Properties predicted by machine learning for materials that may not exist (not simulated directly):

We ran ML-hybrid DFT (HSE06) on Sr6ScGaB6O18 (3-2-12) [R-3] (from the bulk band edges) and found that its electron affinity χ is 0.55 eV.